# Learned estimates of DFT results for materials that may not exist

ML-r²SCAN+rVV10 gives Fr5NaI6 (C2/m) a DOS effective mass md* of the conduction band of 0.3 mₑ.